Properties predicted by machine learning for possibly hypothetical materials.

Crystal, Symmetry, Theory, Compression modulus [GPa]
Al6Si4PbO18, Pmn21, ML-r2SCAN, 90
Ta2NbIr9, P1, ML-r2SCAN, 344
MnAlTe4, P2/m, ML-r²SCAN+rVV10, 33
Cr₃Co₄Be₇Si, R-3m, ML-r2SCAN, 167
ZnCo₈, I4/mmm, ML-r2SCAN, 195
Ba₃Cu₈SiPd, Amm2, ML-r2SCAN, 61
GdNiIn2, Cmcm, ML-PBEsol, 88
Ta₈InB₄, C2/m, ML-r2SCAN, 225
Hf₅O₆, Pmna, ML-r2SCAN, 217
Na2Np2O7, P21/c, ML-r2SCAN, 74
YHo₂Sc₂Be₂Si₃C, P-4m2, ML-r2SCAN, 99
Ga₂SbAsSe₂, Pbam, ML-r²SCAN+rVV10, 27